# Approximate values from a learned model

ML-r2SCAN+rVV10 predicts that As and Pt on each other's sites in LaPtAs (space group P213) (charge: 0) has a total energy change on exchanging the positions of two nearby atoms of 1.86 eV.
ML-r²SCAN predicts that Sb and Cu on each other's sites in Cu3SbS4 (space group I-42m) (charge: 0) has a total energy change on exchanging the positions of two nearby atoms of 1.94 eV.
ML-r²SCAN predicts that Fe and Pt on each other's sites in FePt (space group P4/mmm) (charge: 0) has a total energy change on exchanging the positions of two nearby atoms of 0.93 eV.
ML-r2SCAN+rVV10 gives the (Al_Cd + Cd_Al) defect complex in Al4CdSb4Te (space group R3m) (charge: 0) a total energy change on exchanging the positions of two nearby atoms of 0.16 eV.
ML-r²SCAN predicts that the (Ni_Ge + Ge_Ni) defect complex in GeNi5 (space group P6/mmm) (charge: 0) has a total energy change on exchanging the positions of two nearby atoms of 1.02 eV.
ML-r²SCAN predicts that the (Cu_La + La_Cu) defect complex in LaCuZr (space group P21/m) (charge: 0) has a total energy change on exchanging the positions of two nearby atoms of 2.20 eV.
ML-r²SCAN gives the (Ca_O + O_Ca) defect complex in C3A (space group P21) (charge: 0) a total energy change on exchanging the positions of two nearby atoms of 7.61 eV.
ML-r²SCAN predicts that the (Ga_In + In_Ga) defect complex in InGaLa (space group P-62m) (charge: 0) has a total energy change on exchanging the positions of two nearby atoms of 0.21 eV.
ML-r2SCAN+U gives the (Sr_Sn + Sn_Sr) defect complex in SnSrO (space group P21/m) (charge: 0) a total energy change on exchanging the positions of two nearby atoms of 3.02 eV.
ML-r²SCAN predicts that the (Fe_Pd + Pd_Fe) defect complex in Pd3Fe (space group Pm-3m) (charge: 0) has a total energy change on exchanging the positions of two nearby atoms of 0.45 eV.
ML-r²SCAN predicts that the (Hf_Ge + Ge_Hf) defect complex in Ti3Zr3HfGeO16 (space group P21) (charge: 0) has a total energy change on exchanging the positions of two nearby atoms of 0.16 eV.
ML-r²SCAN predicts that the (Cu_Mg + Mg_Cu) defect complex in Zn2MgCuS4 (space group I-42m) (charge: 0) has a total energy change on exchanging the positions of two nearby atoms of 0.01 eV.
ML-r2SCAN+U predicts that Ti and Sr on each other's sites in Sr2Ti2O5 (space group Cmmm) (charge: 0) has a total energy change on exchanging the positions of two nearby atoms of 4.07 eV.
ML-r²SCAN predicts that the (Mn_Sn + Sn_Mn) defect complex in SnMnIr2 (space group P-3m1) (charge: 0) has a total energy change on exchanging the positions of two nearby atoms of 0.82 eV.
ML-r²SCAN predicts that Nb and Ni on each other's sites in NbNi2 (space group Immm) (charge: 0) has a total energy change on exchanging the positions of two nearby atoms of 1.99 eV.
ML-r²SCAN predicts that the (N_P + P_N) defect complex in IrPN2 (space group I-42d) (charge: 0) has a total energy change on exchanging the positions of two nearby atoms of 7.12 eV.